Estimates for ideal, clean interfaces

## β-Ta₂N (101̄0) on top of orthorhombic Ca₂Ge (001)
ML-r2SCAN+rVV10 results
remark: this method failed a lab check: work of separation
W_sep: 2.1 J/m2

## Pm-3m HoMg(110) on P63/mmc Ta3AlC2(0001)
ML-r2SCAN+rVV10 results
W_sep: 3.3 J/m2